# Output of a DFT surrogate for known or invented materials (not calculations)

- Ag2MnSnSe4 (I-42m), calculated at 300 K: ML-DFT (r2SCAN) lattice thermal conductivity κ_l in the absence of isotopic disorder 0.71 W/mK
- FeSbO2F2 (C2/c), calculated at 300 K: ML-r²SCAN+U lattice thermal conductivity κ_l in the absence of isotopic disorder 6.4 W/mK
- HgBeSe2 (I-42d): ML-DFT (r2SCAN) directionally averaged lattice thermal conductivity κ_l at 300 K for a monoisotopic composition (Peierls–Boltzmann equation, r2SCAN) 1.49 W/mK
- CaMg5S6 (C2/m): ML-DFT (r2SCAN) directionally averaged lattice thermal conductivity κ_l at 300 K for a monoisotopic composition (Peierls–Boltzmann equation, r2SCAN) 6.2 W/mK
- RbScZnTe3 (Cmcm), at 300 K: ML-r²SCAN+rVV10 lattice thermal conductivity κ_l in the absence of isotopic disorder 1.32 W/mK
- Li2EuSiO4 (P3121), calculated at 300 K: ML-DFT (r2SCAN) lattice thermal conductivity κ_l in the absence of isotopic disorder 3.6 W/mK
- CuIn3P2Te2 (Cmm2), at 300 K: ML-DFT (r2SCAN) lattice thermal conductivity κ_l in the absence of isotopic disorder 10.0 W/mK
- Zn2TeS (I-42d), at 300 K: ML-DFT (r2SCAN) lattice thermal conductivity κ_l in the absence of isotopic disorder 14.0 W/mK
- Ca5InSnBiSe9 (P-3m1), at 300 K: ML-r²SCAN+rVV10 lattice thermal conductivity κ_l in the absence of isotopic disorder 1.79 W/mK
- Ru7Bi5Al19 (Pca21), temperature: 300: ML-DFT (r2SCAN) directionally averaged lattice thermal conductivity κ_l at 300 K for a monoisotopic composition (Peierls–Boltzmann equation, r2SCAN) 1.64 W/mK
- Sr3AcYP4 (Pnnm): ML-DFT (r2SCAN) directionally averaged lattice thermal conductivity κ_l at 300 K for a monoisotopic composition (Peierls–Boltzmann equation, r2SCAN) 2.31 W/mK
- YScF6 (Fm-3m), calculated at 300 K: ML-DFT (r2SCAN) lattice thermal conductivity κ_l in the absence of isotopic disorder 3.4 W/mK
- Ca3LaAs3 (P213), calculated at 300 K: ML-DFT (r2SCAN) lattice thermal conductivity κ_l in the absence of isotopic disorder 1.74 W/mK
- SmTiO3Br (C2/m): ML-DFT (r2SCAN) directionally averaged lattice thermal conductivity κ_l at 300 K for a monoisotopic composition (Peierls–Boltzmann equation, r2SCAN) 2.58 W/mK
- Ca2ZrO4 (Pbam): ML-DFT (r2SCAN) directionally averaged lattice thermal conductivity κ_l at 300 K for a monoisotopic composition (Peierls–Boltzmann equation, r2SCAN) 8.7 W/mK
- Mg3Mn10ZnFe4S20 (P3m1), temperature: 300: ML-DFT (r2SCAN) directionally averaged lattice thermal conductivity κ_l at 300 K for a monoisotopic composition (Peierls–Boltzmann equation, r2SCAN) 4.3 W/mK
- Rb2Zn2Ca2Si3O11 (Imma), calculated at 300 K: ML-DFT (r2SCAN) lattice thermal conductivity κ_l in the absence of isotopic disorder 1.80 W/mK
- Sr2P2S6 (C2/m), calculated at 300 K: ML-r²SCAN+rVV10 lattice thermal conductivity κ_l in the absence of isotopic disorder 1.74 W/mK
- Ra2Ce7MnNi2B2O22 (P-1), calculated at 300 K: ML-r²SCAN+U lattice thermal conductivity κ_l in the absence of isotopic disorder 2.37 W/mK
- Hg2SiTe4 (I-42m), calculated at 300 K: ML-r²SCAN+rVV10 lattice thermal conductivity κ_l in the absence of isotopic disorder 0.78 W/mK
- LiZnMgSiN3 (F222), calculated at 300 K: ML-DFT (r2SCAN) lattice thermal conductivity κ_l in the absence of isotopic disorder 13.6 W/mK
- CaTaCu2As3 (C2), calculated at 300 K: ML-DFT (r2SCAN) lattice thermal conductivity κ_l in the absence of isotopic disorder 1.86 W/mK
- Cs2TlScAs2 (Ibam), at 300 K: ML-r²SCAN+rVV10 lattice thermal conductivity κ_l in the absence of isotopic disorder 0.89 W/mK
- ScTl2GePSe7 (P-1): ML-r²SCAN+rVV10 directionally averaged lattice thermal conductivity κ_l at 300 K for a monoisotopic composition (Peierls–Boltzmann equation, r2SCAN) 0.37 W/mK